* O8PbRb2Zr3 (No. 160): ML-HSE06, of the electrons alone, at long wavelengths RI 1.93
* Ac2Al4MoNb2V3 (No. 160): ML-DFT-r2SCAN cohesive energy Ec 4.71 eV atom⁻¹
* GeLi2S4Sr (No. 9), at 300 kelvin: ML-DFT-r2SCAN heat-capacity-weighted anharmonic phonon linewidth as a percentage of frequency 2.44
* Al2RuZn5 (No. 139): ML-DFT-r2SCAN unscreened Drude plasma frequency ħω_p 5.29 eV